Surrogate-model predictions

We ran ML-predicted r²SCAN+rVV10 on cubic LaRh₂(100) deposited on tetragonal FePt(100) and found that its separation work is 3.5 J/m².
When hexagonal Hf(0001) deposited on trigonal Sc₂C(0001) is calculated with ML-predicted r²SCAN+rVV10, the separation work is 3.2 J/m².